| Crystal | Symmetry | Theory | Electronic permittivity |
|---|---|---|---|
| monoclinic C18H14O4S3 | P21 | ML-HSE06 hybrid DFT | 3.08 |
| hexagonal Cs4CdTe3 | P63/m | ML-r²SCAN and r²SCAN+rVV10 | 3.98 |